ML estimates for possibly hypothetical materials:

With ML-r2SCAN+U, we obtain for V_Fe[0] in Li5Fe3Ti2O10 (P-1, triclinic) (Fe-rich) a defect formation energy of 1.34 eV.
With ML-DFT (r2SCAN), we obtain for La2Ga4O9 (P-1, triclinic) (remark: without LO-TO splitting) a highest phonon wavenumber at q = 0 (without LO–TO splitting) of 796 cm-1.